Machine-learning estimates, not calculations

1. Al2O3, substitutional W on the Al sublattice diffusing with a Al vacancy with charge -2, corundum: ML-r2SCAN migration barrier 2.94 eV
2. ZrSiO4 (I41/amd), vacancy-mediated nitrogen diffusion, zircon-type, on O's site, paired with a vacancy of O, charge 0: surrogate r2SCAN hopping barrier for long-range diffusion 3.31 eV
3. bixbyite Y2O3, Cu on interstitial sites in the +2 charge state: ML-HSE06 migration enthalpy 0.93 eV
4. cubic GeSi (F-43m), interstitial vanadium diffusion, ordered zinc-blende, 2+ charge state: ML-r2SCAN meta-GGA migration barrier 1.48 eV
5. Ge, interstitially diffusing Ta, q = +3, diamond-cubic: surrogate HSE06 rate-limiting migration barrier 1.49 eV
6. GeO2 (P42/mnm), diffusing Pd interstitials in the +2 charge state, rutile: ML-estimated r2SCAN energy barrier for diffusion (excluding formation) 1.04 eV
7. silicon, Cr_Si with a neighbouring V_Si, q = -1: ML-HSE06 hopping barrier for long-range diffusion 1.44 eV
8. β-Ga2O3, diffusing Zn interstitials with charge 0: ML-estimated r2SCAN activation energy for migration 0.43 eV
9. MgO (Fm-3m), interstitial Fe atom, q = +1, rock-salt: surrogate r2SCAN long-range migration barrier 0.26 eV
10. ZrO2, As(i), q = +3, tetragonal: ML-r2SCAN kinetic barrier to long-range diffusion 1.86 eV
11. Cu2O, Al interstitial carrying total charge +1, cuprite: surrogate r2SCAN migration barrier 0.8 eV
12. hexagonal La2O3, C on the O site paired with a O vacancy in the -2 charge state: estimated r2SCAN energy barrier for diffusion (excluding formation) 2.16 eV
13. GaN, interstitial P, q = +1, wurtzite: surrogate HSE06 energy barrier for diffusion (excluding formation) 1.33 eV
14. ZnSe (F-43m), migration of interstitial Sn, zinc-blende, charge 0: ML-HSE06 rate-limiting migration barrier 0.68 eV
15. ZnTe, diffusing Ru interstitials in charge state +3, zinc-blende: ML-estimated r2SCAN migration barrier 1.09 eV
16. fcc Ir, vacancy-assisted Cd on Ir sites (with V_Ir): surrogate r2SCAN diffusion barrier 2.5 eV